crystal  functional  remark  unrelaxed work of separation [J/m2]
largely disordered Y3Tl on amorphous ZrO2  ML-r²SCAN  a learned potential made the glass  4.7
Cr3Pt on amorphous ZrO2  ML-r²SCAN  a learned potential made the glass  2.9